Sr3BaS4 (Cmmm)
functional: ML-r2SCAN+rVV10
C$_{33}$: 93 GPa

Pa4Bi2O (I4/mmm)
functional: ML-r2SCAN+rVV10
C$_{33}$: 173 GPa

C$_{26}$F$_{22}$Ta$_{4}$Se$_{2}$ (P$\bar{1}$, No. 2)
functional: ML-r2SCAN+rVV10
C$_{33}$: 37 GPa

Zr-Mn-Sn compound ZrMn$_{4}$Sn$_{3}$ (I4/mmm, No. 139)
functional: ML-r²SCAN
C$_{33}$: 119 GPa